Estimated by a model fitted to DFT

Within estimated r²SCAN+rVV10, the ditantalum nitride (0001)/CuMnAs(001) interface is found to have an ideal work of separation (W_sep) of 4.43 J/m². the LaPt2(111)/cubic zinc sulfide (110) interface was studied in estimated r²SCAN+rVV10 (remark: this method failed a lab check: work of separation), where its ideal work of separation (W_sep) equals 1.59 J/m². Fm-3m NbN(100) on Ibam Ti6Ge5(010) was studied in estimated r²SCAN+rVV10, where its ideal work of separation (W_sep) equals 2.34 J/m². the sodium telluride (111)/hexagonal boron nitride (0001) interface was studied in estimated r²SCAN+rVV10, where its ideal work of separation (W_sep) equals 0.23 J/m². the tin tungstate (010)/tetragonal hafnium oxide (100) interface was studied in estimated r²SCAN+rVV10, where its ideal work of separation (W_sep) equals 0.83 J/m². the beryllium(0001)/scandium fluoride (100) interface was studied in estimated r²SCAN+rVV10 (remark: this method failed a lab check: work of separation), where its ideal work of separation (W_sep) equals 0.5 J/m². the perovskite calcium stannate (010)/magnesium germanium phosphide (001) interface was studied in estimated r²SCAN+rVV10, where its ideal work of separation (W_sep) equals 2.27 J/m². R-3m Bi3Se4(0001) on Fm-3m Al(111) was studied in estimated r²SCAN+rVV10, where its ideal work of separation (W_sep) equals 1.01 J/m².